Machine-learning estimates, not calculations

estimated r2SCAN+rVV10 gives Pm-3m ZrRu(100) on Pmn21 Te2SO7(110) (remark: this method failed a lab check: work of separation) a work of separation W_sep of 3.25 J m⁻².
estimated r2SCAN+rVV10 gives P-3m1 Sm2O2Se(01-11) on R-3m NaYS2(10-14) a work of separation W_sep of 0.97 J m⁻².
estimated r2SCAN+rVV10 predicts that Na(111) [Im-3m] with a Rh(111) [Fm-3m] overlayer has a work of separation W_sep of 1.69 J m⁻².
estimated r2SCAN+rVV10 predicts that Pt₂Ge₃(100) [Pnma] with a Li(100) [Im-3m] overlayer has a work of separation W_sep of 2.43 J m⁻².